Approximate values from a learned model for materials that may not exist (not first-principles results):

triclinic Na₄SbO₅ (P1̄, triclinic)
functional: ML-r2SCAN
shear modulus μ: 37.4 GPa

monoclinic CaPbHgO₄ (P2/m, monoclinic)
functional: ML-r²SCAN and PBEsol+U
static dielectric constant: 13.5